ZnAg₂Cl₄ in C2/c, monoclinic by ML-r2SCAN+D4 → ε(0) 7.7
amorphous Sc0.8Ho0.2O1.09N0.27 on GaN by ML-r2SCAN with hybrid band edges (remark: a learned potential made the glass; this method failed a lab check; 4f levels left out) → electron barrier height 1.26 eV
Cd₀.₅Mg₀.₅S₀.₆₈₇₅Te₀.₃₁₂₅/InP, pseudomorphic on InP(110) by ML-HSE06 with spin–orbit coupling (remark: this method failed a lab check) → valence-band offset (Cd₀.₅Mg₀.₅S₀.₆₈₇₅Te₀.₃₁₂₅ minus InP) -0.33 eV
YNiO(PO₄) in P1̄, triclinic by ML-r2SCAN+U, with HSE06's ε∞ → ε(0) 10.0
Mg9Ag10Pd9Au2 in R-3m by ML-r2SCAN → heat of formation -0.40 eV/atom
SiSe₃ in Pc, monoclinic by ML-r2SCAN+rVV10 → hole eff. mass 1.67 m0
strontium cyanate (SrC₂O₂N₂) in R3c, rhombohedral, at 300 K by ML-r2SCAN → isotopically pure lattice thermal conductivity 1.03 W m⁻¹ K⁻¹
1L-ZrNCl contacted by ZrSiSe by ML-r2SCAN+rVV10 → unrelaxed work of adhesion 0.23 J m⁻²
tetragonal ZrO₂(101)/tetragonal AlInP₂(112) [zincblende (110)] stack by ML-r2SCAN+rVV10 with HSE06 band edges → valence-band offset (ZrO₂ minus AlInP₂) -3.19 eV
largely disordered Tc3Sr on amorphous HfO2 with 4.5 O/nm² between them by ML-r2SCAN (remark: a learned potential made the glass; this method failed a lab check) → gate electrode EWF 3.59 eV
2L-FeTe₃ by ML-r2SCAN+rVV10 (remark: this method failed a lab check) → energy per unit area required to separate the layers 0.406 J m⁻²
elemental iron (Fe) in Im3̄m, cubic, Sn at infinite dilution by ML-r2SCAN → heat of solution with respect to the pure elemental solute 0.87 eV
BaV3FeO8 in C2/m by ML-r2SCAN+U and PBEsol+U → ε(0) 16.5
amorphous Al₀.₅₆Si₀.₄₄O₁.₀₈₆N₀.₄₂₂ by an ML model of a learned potential → density (d) 2.79 g/cm^3
interface between PtSi and 4H-SiC(0001) by ML-r2SCAN with HSE06 band edges (remark: this method failed a lab check) → barrier height ΦBn 1.83 eV
Rb3In(IO3)6 in P-1 by ML-r2SCAN → CBM effective mass 1.46 m0
Lu2CTe in R-3m by ML-r2SCAN → heat of formation -1.03 eV/atom
Al₀.₁₂₅Ga₀.₈₇₅As₀.₅₆₂₅Sb₀.₄₃₇₅/GaAs₀.₁₈₇₅Sb₀.₈₁₂₅, pseudomorphic on GaSb(110) by ML-HSE06 with spin–orbit coupling (remark: this method failed a lab check) → conduction-band offset (GaAs₀.₁₈₇₅Sb₀.₈₁₂₅ minus Al₀.₁₂₅Ga₀.₈₇₅As₀.₅₆₂₅Sb₀.₄₃₇₅) 0.27 eV
tristrontium tungstate (Sr₃WO₆) in I4₁/a, tetragonal by ML-r2SCAN+U → shear modulus 48.9 GPa
a-Al₂O₃ with a largely disordered Hf₃La metal gate by ML-r2SCAN (remark: a learned potential made the glass; this method failed a lab check) → gate electrode EWF 3.36 eV
BaCaNiO₃ in P4/nmm, tetragonal by ML-r2SCAN → ε(0) 17.9
Y₆Th₂Be₂SO₁₈ in P3m1, trigonal by ML-r2SCAN → shear modulus 68 GPa
Si0.6875Ge0.3125/In0.125Al0.6875Ga0.1875As0.4375Sb0.5625 on Si0.75Ge0.25(001) by ML-HSE06 with spin–orbit coupling (remark: this method failed a lab check) → conduction-band offset (In₀.₁₂₅Al₀.₆₈₇₅Ga₀.₁₈₇₅As₀.₄₃₇₅Sb₀.₅₆₂₅ minus Si₀.₆₈₇₅Ge₀.₃₁₂₅) 0.11 eV
CaGeP2 in I-42d, (110) surface by an ML model of the study of adsorption in HSE06 (starting from r2SCAN's structures) → energy of adsorption of CO from the Heyd–Scuseria–Ernzerhof (HSE06) functional -0.48 eV
ZrScZnSi₃PO₁₃ in R3m, rhombohedral by ML-r2SCAN (remark: without LO-TO splitting) → top zone-centre optical mode 1199 cm-1
SrMgSi in P2₁2₁2, orthorhombic by ML-r2SCAN, quasi-harmonic to first order → r²SCAN orientation-averaged coefficient of linear thermal expansion at 300 K 14.5 10⁻⁶/K
C₁₂HNF₁₀(110) surface in P4̄3m, cubic by ML-r2SCAN+rVV10 → VBM depth below vacuum 6.93 eV
amorphous Ge₂₃As₄₃Te₁₀S₂₄ by ML-r2SCAN+rVV10 (remark: a learned potential made the glass) → mass per unit volume 4.30 g/cm^3
lithium metagermanate (Li₂GeO₃) in Cc, monoclinic, (201̄) surface plane by ML-r2SCAN → VBM depth below vacuum 6.22 eV
MgGa₂SnP₄ in I4̄2m, tetragonal, Mg vacancy hopping, ion charge: 2, path: the easiest by ML-HSE06 on a learned potential's paths → E_mig 1.66 eV
P in the Co matrix (T = 650 K) by ML-r2SCAN → free energy of grain boundary segregation -0.86 eV
Sc₅TaN₅(101̄) surface in C2/m, monoclinic by ML-r2SCAN → WF 2.40 eV